Estimates from a network trained on simulations.

We ran ML-r2SCAN+rVV10 on CsK4I5 (R-3m) and found that its estimated E<sub>g</sub> is 4.42 eV.

We ran an ML model of a dielectric-dependent hybrid+SOC on the β-Al<sub>0.75</sub>Ga<sub>1.25</sub>O<sub>3</sub>/β-AlIn<sub>0.5</sub>Ga<sub>0.5</sub>O<sub>3</sub> heterojunction, (001) orientation, at the in-plane lattice constant of β-Al<sub>1.5</sub>In<sub>0.5</sub>O<sub>3</sub> (remark: this method failed a lab check) and found that its valence band offset E<sub>v</sub>(β-Al<sub>0.75</sub>Ga<sub>1.25</sub>O<sub>3</sub>) − E<sub>v</sub>(β-AlIn<sub>0.5</sub>Ga<sub>0.5</sub>O<sub>3</sub>) is -0.10 eV.

When melt-quenched amorphous As<sub>13</sub>Te<sub>8</sub>Se<sub>66</sub>S<sub>13</sub> is calculated with ML-r2SCAN+rVV10 (remark: a learned potential made the glass), the ρ is 4.16 g cm⁻³.

We ran ML-r²SCAN on Mn2Pb (Cmcm) and found that its estimated E<sub>g</sub> is 0.00 eV.

When a Sb-for-Sn substitution (Sb<sub>Sn</sub>) in stannite Ag<sub>2</sub>ZnSnS<sub>4</sub> (in the growth that favours it most) is calculated with ML-r2SCAN with HSE06 band edges (remark: further charges may be stable), the E<sub>form</sub> (E<sub>F</sub> at midgap) is 0.74 eV.

We ran ML-HSE on the (10-2) surface of Sr2GaWS6 (P21/c) (from the bulk band edges) and found that its E<sub>vac</sub> − E<sub>VBM</sub> is 5.28 eV.

When AgMgAs2O7 (C2) is calculated with ML-r²SCAN (remark: without LO-TO splitting), the ω<sub>max</sub>(Γ) is 904 1/cm.

When tetragonal V<sub>8</sub>InMoSe<sub>4</sub>S<sub>4</sub> (No. 87) is calculated with ML-r²SCAN, the Drude plasma energy ħΩ_p is 1.33 eV.